Surrogate-model predictions

{"formula": "AlAs", "sg": "F-43m", "case": "Si in interstitial configuration with charge +4, zinc-blende", "xc": "ML-predicted r2SCAN", "energy barrier for diffusion (excluding formation) [eV]": 2.18}
{"formula": "HfO2", "sg": "Pca21", "case": "Fe migration by the interstitial mechanism, polar orthorhombic, charge +2", "xc": "ML-predicted r2SCAN", "long-range migration barrier [eV]": 2.66}
{"formula": "zinc-blende ZnS", "case": "Pd(i) [0]", "xc": "ML-predicted r2SCAN", "migration barrier [eV]": 0.64}
{"formula": "CdTe", "sg": "F-43m", "case": "diffusing Sn interstitials, q = +2, zinc-blende", "xc": "estimated r2SCAN", "long-range migration barrier [eV]": 0.9}
{"formula": "Y2O3", "sg": "Ia-3", "case": "migration of interstitial N, bixbyite, charge +1", "xc": "ML-predicted r2SCAN", "migration enthalpy [eV]": 1.82}
{"formula": "CaF2", "case": "interstitially diffusing Ga [+3], fluorite-type", "xc": "ML-HSE06", "diffusion barrier [eV]": 1.89}
{"formula": "Y3Al5O12", "sg": "Ia-3d", "case": "interstitially diffusing Be, q = +2, garnet", "xc": "ML-r2SCAN", "diffusion barrier [eV]": 0.84}
{"formula": "ZrO2", "sg": "P42/nmc", "case": "C migration by the interstitial mechanism, tetragonal, charge 0", "xc": "ML-r2SCAN", "hopping barrier for long-range diffusion [eV]": 1.85}
{"formula": "wurtzite BeO", "case": "Mo_i in the +2 charge state", "xc": "estimated r2SCAN", "migration barrier [eV]": 2.09}
{"formula": "silicon", "case": "-1 state of mobile interstitial Sb", "xc": "ML-predicted r2SCAN", "hopping barrier for long-range diffusion [eV]": 0.9}
{"formula": "C", "sg": "Fd-3m", "case": "migration of interstitial S, diamond-cubic, charge +2", "xc": "surrogate r2SCAN", "rate-limiting migration barrier [eV]": 2.8}
{"formula": "ZnTe", "sg": "F-43m", "case": "Sn migration by the interstitial mechanism, zinc-blende, charge +2", "xc": "ML-r2SCAN", "migration barrier [eV]": 1.03}